AgK2As (Cmcm), Mn substitutional on As, in the growth that favours it most / ML-r2SCAN+rVV10 with HSE06 band edges (remark: further charges may be stable) / E_f(q = -1, EF = E_VBM): 2.52 eV